Approximate values from a learned model (not first-principles results)

## EuTa₇O₁₉ (P321)
ML-HSEsol results
electronic permittivity: 4.69

## amorphous Zn–Ge–In–O (28 at.% Zn, 12.5 at.% Ge, 2.6 at.% In and 56.9 at.% O)
ML-r2SCAN+rVV10 results
remark: a learned potential made the glass
Young's modulus: 85 GPa